- rhombohedral B3 I1 N3 Sb2 Te1 (R32): ML-hybrid DFT (HSE06) predicted band gap E_g 1.21 eV